Formula; Method; Unrelaxed work of separation [J/m²]
monolayer BiOI on Pt(100); ML-r2SCAN+rVV10; 1.0
single-layer ZrS3 in contact with As(0001); ML-r2SCAN+rVV10; 0.3
monolayer phosphorene on VTe2; ML-r2SCAN+rVV10; 0.3
single-layer BiOCl in contact with Ga(010); ML-r2SCAN+rVV10; 0.2